Machine-learning estimates (not calculations)

Compound & Theory & Remark & Work of separation [J/m²] \\
\hline
PbS(100)/Ba$_4$Sb$_2$O(001) & ML-r²SCAN+rVV10 & this method failed a lab check & 0.65 \\
Cr$_3$C(001)/RbTmS$_2$(0001) & ML-r²SCAN+rVV10 & this method failed a lab check & 0.39 \\
LaZn(100)/Sr$_2$Ta$_2$O$_7$(010) & ML-r²SCAN+rVV10 & this method failed a lab check & 1.55 \\
BaTe(100)/MoP(10$\bar{1}$0) & ML-r²SCAN+rVV10 & this method failed a lab check & 0.71 \\
Fm-3m NaCl(100) on P4/nmm PrOBr(001) & ML-r²SCAN+rVV10 & this method failed a lab check & 0.25 \\
HfO$_2$(010) (Pbca)/AlF$_3$(11$\bar{2}$0) & ML-r²SCAN+rVV10 & this method failed a lab check & 2.19 \\
ZnGeP$_2$(110)/Cu$_2$ZnSnS$_4$(001) & ML-r²SCAN+rVV10 & this method failed a lab check & 1.09 \\
zinc-blende BN(110)/BaAu$_2$P$_4$(111), lattice match 3 & ML-r²SCAN+rVV10 & this method failed a lab check & 0.76 \\
Sn(110)/Ag$_2$SO$_4$(011) & ML-r²SCAN+rVV10 & this method failed a lab check & 0.93 \\
Ca$_3$PN(110)/ZnSe$_2$(100) & ML-r²SCAN+rVV10 & this method failed a lab check & 1.22 \\
TaN(10$\bar{1}$0) (P$\bar{6}$m2)/RbHoO$_2$(10$\bar{1}$4) & ML-r²SCAN+rVV10 & this method failed a lab check & 1.11 \\
LaCuO$_3$(10$\bar{1}$4)/HfRu(110) & ML-r²SCAN+rVV10 & this method failed a lab check & 5.53 \\
YInO$_3$(10$\bar{1}$0)/InGaZnO$_4$(11$\bar{2}$0) & ML-r²SCAN+rVV10 & this method failed a lab check & 1.69 \\
tetragonal YSi$_2$(101)/NiSb$_2$(010) & ML-r²SCAN+rVV10 & this method failed a lab check & 1.54 \\
LaSeF(0001)/CuNbO$_3$(110) & ML-r²SCAN+rVV10 & this method failed a lab check & 1.03 \\
LiBr(100)/Ag$_2$GeS$_3$(110) & ML-r²SCAN+rVV10 & this method failed a lab check & 0.28 \\